Properties predicted by machine learning for known or invented materials (not simulated directly).

## monoclinic Na6(PO4)2·H2O (C2/c)
ML-r2SCAN results
isotopically pure average lattice thermal conductivity at 300 K (r2SCAN, BTE): 1.31 W/m·K

## orthorhombic KTb2CuSe4 (Cmcm)
ML-r2SCAN results
isotopically pure average lattice thermal conductivity at 300 K (r2SCAN, BTE): 2.08 W/m·K

## orthorhombic BeSnAsP (I2_12_12_1), temperature: 300
ML-r2SCAN results
isotopically pure average lattice thermal conductivity at 300 K (r2SCAN, BTE): 27.8 W/m·K

## CoCr2TeS3 (Imm2), at 300 K
ML-r2SCAN results
lattice thermal conductivity κ_pure of isotopically pure material: 12.4 W/m·K

## cubic Po3Se4O2 (Fd-3m), T/K = 300
ML-r2SCAN results
lattice thermal conductivity κ_pure of isotopically pure material: 1.00 W/m·K

## tetragonal ordered BeZnTe1.75Se0.25 (I-42d)
ML-r²SCAN+rVV10 results
isotopically pure average lattice thermal conductivity at 300 K (r2SCAN, BTE): 15.4 W/m·K

## tetragonal Cd4BeS5 (I-4)
ML-r²SCAN+rVV10 results
isotopically pure average lattice thermal conductivity at 300 K (r2SCAN, BTE): 6.0 W/m·K

## orthorhombic CsCd2I5 (Cmcm), temperature: 300
ML-r2SCAN results
isotopically pure average lattice thermal conductivity at 300 K (r2SCAN, BTE): 0.244 W/m·K

## tetragonal ordered LiMg0.5Hg0.375Zn0.125P (P-4), temperature: 300
ML-r2SCAN results
isotopically pure average lattice thermal conductivity at 300 K (r2SCAN, BTE): 1.56 W/m·K

## Cs2YGd5Te10 (C2/m), temperature: 300
ML-r2SCAN results
isotopically pure average lattice thermal conductivity at 300 K (r2SCAN, BTE): 1.04 W/m·K

## trigonal SnZn4Se5 (P3), temperature: 300
ML-r²SCAN+rVV10 results
isotopically pure average lattice thermal conductivity at 300 K (r2SCAN, BTE): 2.83 W/m·K

## monoclinic RbLiSnS2 (C2/m), T/K = 300
ML-r²SCAN+rVV10 results
lattice thermal conductivity κ_pure of isotopically pure material: 1.22 W/m·K